Every entry in this file is a machine-learned estimate of what the listed functional would return, not a calculated or measured result. Some random noise has been added.

For a system consisting of one sodium atom in an interstitial position in the interfacial region of TiNi₂Ga/Si (001) (remark: an idealized interface), the estimated r²SCAN dopant segregation energy is -0.2 eV.
For reference, the estimated HSE06 E$_b$ for neutral pair from neutral constituents (positive if bound) for the Ta-Ti pair (Ta$_\text{i}$–Ti$_\text{W}$) in 2H-Se$_2$W (P6$_3$/mmc, No. 194) is 1.91 eV.
Estimated HSE06 predicts the neutral-interstitial binding energy for one chromium atom in an interstitial position bound to a vacancy decorated with one Si on adjacent substitutional sites in Ge (germanium) to be 3.87 eV.
Property: binding energy of the added interstitial; system: the dopant-decorated vacancy Al3V in diamond cubic Si (Fd-3m) after capturing an extra sodium atom between lattice sites (remark: all defects neutral); estimated HSE06 value: 1.68 eV.
Next is an extra niobium atom between lattice sites bound to a monovacancy with two Be substituted in its first shell in Ge (remark: all defects neutral), where estimated HSE06 puts the binding energy of the added interstitial at about 2.53 eV.
The estimated r²SCAN prediction for the relaxed work of adhesion of ScN (001) coated with Ti (0001), with 1.3e15 atoms/cm² of oxygen at the boundary (remark: not checked against measurements) is 2.33 J/m².
